Machine-learning estimates, not calculations

Cu₃Al (021) (Pmmn) on CsO (011) (Immm) by surrogate r2SCAN+rVV10 (remark: this method failed a lab check: work of separation) → work of interfacial separation 0.49 J/m²
Nb₃Si (100) (P4₂/n) on Rb₂PtS₂ (001) (Immm) by surrogate r2SCAN+rVV10 (remark: this method failed a lab check: work of separation) → work of interfacial separation 0.85 J/m²